Values estimated by a neural network for possibly hypothetical materials (not first-principles results).

Q: What does ML-r²SCAN give for the (001) facet of La$_4$FeRu$_3$As$_4$O$_4$ (P$\bar{4}$2m, #111)?
A: The surface energy is 1.15 J/m2.

Q: What does ML-r2SCAN+rVV10 give for a-Hf$_{0.72}$Si$_{0.11}$Ti$_{0.09}$Zn$_{0.08}$O$_{1.92}$ (remark: a learned potential made the glass)?
A: The Young's modulus is 133 GPa.

Q: What does ML-r2SCAN with HSE06 band edges give for a Ni monovacancy in MgNiO$_2$ (P$\bar{6}$2m, #189) (in the growth that favours it most) (remark: further charges may be stable)?
A: The formation energy with Fermi level in mid gap is 0.28 eV.

Q: What does ML-r²SCAN give for Ca3MgSi2O8 (C2/c) (at 300 K)?
A: The isotopically pure lattice thermal conductivity is 1.82 W/(m K).

Task: estimate the ML-HSE result for TeMnGeO$_5$ (C2/c, #15).
Answer: electronic permittivity 3.98

Q: What does ML-HSE give for Mo2(PO4)3 (P1)?
A: The predicted band gap is 1.31 eV.

Q: What does ML-r²SCAN give for amorphous Cr71N19H10 at 2.283 g/cm³ (remark: a learned potential made the glass)?
A: The static dielectric constant is 15.3.

Task: estimate the ML-HSEsol result for Tl$_2$CdGeTe$_4$ (I$\bar{4}$2m, #121).
Answer: predicted band gap 0.66 eV

Task: estimate the ML-r2SCAN+rVV10 result for a TiSi$_2$(010) (Fddd)/fcc Rh(111) stack (remark: this method failed a lab check).
Answer: work of separation 4.90 J/m²

Task: estimate the ML-r2SCAN+rVV10 with HSE06 band edges result for a 1T-PdTe$_2$(0001)/rock-salt SrPo(100) Schottky contact (remark: this method failed a lab check).
Answer: electron barrier 1.59 eV

Q: What does ML-r2SCAN+rVV10 give for C$_{12}$H$_{18}$N$_4$O$_6$U (P$\bar{1}$, #2)?
A: The hole mass is 11.5 m_e.

Q: What does ML-r2SCAN+rVV10 with HSE06 band edges give for Fm-3m ScS(100) on Fd-3m MgSc2S4(100) (remark: this method failed a lab check)?
A: The electron barrier is 0.21 eV.